Properties predicted by machine learning for materials that may not exist.

Calculations on the (10-14) surface of Nd3Pt2Sn7 (space group R3m) with ML-DFT (r2SCAN) yield a vacuum work function of 3.95 eV.
With ML-r2SCAN0, we obtain for RbAmO₂(CO₃) (space group No. 194) (remark: without LO-TO splitting) a highest-frequency Γ mode without LO–TO splitting of 1595 cm-1.